# Surrogate-model predictions for possibly hypothetical materials

- Hf(0001) on Ta2O5(111) (B-type pentoxide structure): ML-r2SCAN+rVV10 with HSE06 band edges electron Schottky barrier 0.55 eV
- interface between Os(0001) and YVO4(100): ML-r2SCAN+rVV10 with HSE06 band edges electron Schottky barrier 0.59 eV
- interface between Pb(001) and SrO-terminated SrTiO3(001): ML-r2SCAN+rVV10 with HSE06 band edges electron Schottky barrier 1.38 eV
- interface between Ta(110) and Ti-terminated PbTiO3(100): ML-r2SCAN+rVV10 with HSE06 band edges electron Schottky barrier 0.29 eV
- interface between W(110) and Li2O(111): ML-r2SCAN+rVV10 with HSE06 band edges electron Schottky barrier 5.04 eV
- K(110) on MgAl2O4(001) (spinel structure): ML-r2SCAN+rVV10 with HSE06 band edges electron Schottky barrier 1.53 eV
- interface between TiN(001) and YVO4(110): ML-r2SCAN+rVV10 with HSE06 band edges electron Schottky barrier 0.21 eV
- Fe(110) on HfO2(110) (polar orthorhombic hafnia structure): ML-r2SCAN+rVV10 with HSE06 band edges electron Schottky barrier 2.41 eV